Estimates for ideal, clean interfaces

Within ML-estimated r²SCAN+rVV10, P63mc PbI2(0001) on R-3 Te4O9(0001) is found to have a work of separation of 0.2 J/m^2.
P63/mmc Hf(10-11) on R-3c Ti2O3(11-20) was studied in ML-estimated r²SCAN+rVV10, where its work of separation equals 3 J/m^2.
Within ML-estimated r²SCAN+rVV10, a Ta3Al2C (100)/Cs2TeCl6 (110) junction (remark: this method failed a lab check: work of separation) is found to have a work of separation of 1.4 J/m^2.
Within ML-estimated r²SCAN+rVV10, P42/mnm CrO2(100) on P-6m2 WN(0001) is found to have a work of separation of 3.3 J/m^2.
Within ML-estimated r²SCAN+rVV10, a CoSi (100)/TiS3 (10-1) junction (remark: this method failed a lab check: work of separation) is found to have a work of separation of 1.2 J/m^2.
Within ML-estimated r²SCAN+rVV10, the Be (0001)/TiSi2 (010) (C49 structure) interface (remark: this method has passed no lab check, and failed one on pairs that react) is found to have a work of separation of 2.6 J/m^2.
I4/mcm W2B(101) on I4/mmm NbPd3(112) was studied in ML-estimated r²SCAN+rVV10, where its work of separation equals 4.4 J/m^2.
a ScB2 (0001)/SnO2 (101) junction was studied in ML-estimated r²SCAN+rVV10 (remark: this method failed a lab check: work of separation), where its work of separation equals 5.8 J/m^2.
Within ML-estimated r²SCAN+rVV10, the Au (001)/WO3 (010) (monoclinic tungsten trioxide structure) interface (remark: this method failed a lab check: a work of adhesion's change between two substrates) is found to have a work of separation of 0.4 J/m^2.
Within ML-estimated r²SCAN+rVV10, a BaGeO3 (001)/PdS2 (001) junction is found to have a work of separation of 0.4 J/m^2.
the Rh (001)/BeAl2O4 (101) (olivine structure) interface was studied in ML-estimated r²SCAN+rVV10 (remark: this method failed a lab check: a work of adhesion's change between two substrates), where its work of separation equals 1.9 J/m^2.
an Ir2Si (001)/Bi2TeO5 (100) junction was studied in ML-estimated r²SCAN+rVV10 (remark: this method failed a lab check: work of separation), where its work of separation equals 1.1 J/m^2.
a Sc5Ge3 (10-10)/hexagonal La (0001) junction was studied in ML-estimated r²SCAN+rVV10, where its work of separation equals 2.1 J/m^2.
Within ML-estimated r²SCAN+rVV10, a SnO2 (100)/Ba2SnO4 (001) junction is found to have a work of separation of 0.6 J/m^2.
a CaIn2P2 (0001)/Li2CN2 (101) junction was studied in ML-estimated r²SCAN+rVV10, where its work of separation equals 0.5 J/m^2.
Within ML-estimated r²SCAN+rVV10, a Ti3AlC (100)/SrMg2Sb2 (0001) junction (remark: this method failed a lab check: work of separation) is found to have a work of separation of 1.6 J/m^2.